Q: What does an ML model of a dielectric-dependent hybrid + SOC give for the Ba0.5Sr0.5TiO3/Ba0.5Ca0.5TiO3 heterojunction, pseudomorphic on GdScO3(001) (remark: this method failed a lab check)?
A: The valence band offset E_v(Ba0.5Sr0.5TiO3) − E_v(Ba0.5Ca0.5TiO3) is 0.1 eV.

Task: estimate the ML-DFT-HSE06 result for trigonal BaSrCaMgSi2O8 in P3m1.
Answer: estimated band gap E_g 6.7 eV

Q: What does ML-r2SCAN+rVV10 with HSE06 band edges give for niobium-germanium(100) [Pm-3n]/HZO(001) [P-1] [baddeleyite (001)] (remark: this method failed a lab check)?
A: The n-SBH is 1.1 eV.

Task: estimate the ML-r2SCAN with HSE06 band edges result for the purple plague–4H-SiC(0001) interface (remark: this method failed a lab check).
Answer: n-SBH 1.6 eV

Q: What does ML-DFT-r2SCAN give for Sc12Ni3W18N11 in P4/nmm?
A: The G-modulus is 140 GPa.

Q: What does ML-DFT-HSE06 give for ScPu2N3S in R3m?
A: The estimated band gap E_g is 0.9 eV.

Task: estimate the ML model of the study of adsorption in HSE06+D4 (starting from r2SCAN's structures) result for the monoclinic La8Ir4In (3 1 -2) surface in C2/m.
Answer: CH3 adsorption energy (HSE06+D4) 0.1 eV

Task: estimate the ML-r2SCAN with HSE06 band edges result for interstitial H in monoclinic Ba2SiSe2O2 in P21/c (in the growth that favours it most) (remark: further charges may be stable).
Answer: formation energy with the Fermi level at midgap 1.6 eV